Surrogate-model predictions

[ML-estimated r2SCAN+rVV10] Sb(0001)–MgSiN2(100) (β-NaFeO2 structure) interface (remark: this method failed its lab check): work of interfacial separation per unit area = 0.8 J m-2
[ML-estimated r2SCAN+rVV10] Cr(110)–VB(111) (CrB structure) interface (remark: this method has passed no lab check, and failed one on pairs that react): work of interfacial separation per unit area = 4.8 J m-2
[ML-estimated r2SCAN+rVV10] CdCl2(0001) (R-3m)/MgGeAs2(110) (I-42d): interface separation energy = 0.2 J m-2
[ML-estimated r2SCAN+rVV10] InSe(0001) (P6_3/mmc)/RbLuSe2(11-20) (R-3m): interface separation energy = 0.3 J m-2
[ML-estimated r2SCAN+rVV10] Fd-3m NdMg2(110) on Fm-3m Co2MnSn(100): interface separation energy = 3.1 J m-2
[ML-estimated r2SCAN+rVV10] Co(111) (Fm-3m)/NiSi2(111) (Fm-3m): interface separation energy = 3.5 J m-2
[ML-estimated r2SCAN+rVV10] PrMg2(111) (Fd-3m)/BaS(100) (Fm-3m) (remark: this method failed a lab check: work of separation): interface separation energy = 0.7 J m-2
[ML-estimated r2SCAN+rVV10] CuTe(001) (Pmmn)/LuMg(110) (Pm-3m): interface separation energy = 1.8 J m-2
[ML-estimated r2SCAN+rVV10] Im-3m Fe(110) on F-43m SiC(110) (remark: this method failed a lab check: work of separation): interface separation energy = 4 J m-2
[ML-estimated r2SCAN+rVV10] Cmcm YSi(111) on I4/mmm NbPd3(001): interface separation energy = 3.3 J m-2
[ML-estimated r2SCAN+rVV10] Im-3m Ta(111) on Fm-3m Ir2P(110): interface separation energy = 5.3 J m-2
[ML-estimated r2SCAN+rVV10] SrHfO3(101) (Pnma)/NaTmS2(10-14) (R-3m): interface separation energy = 1.7 J m-2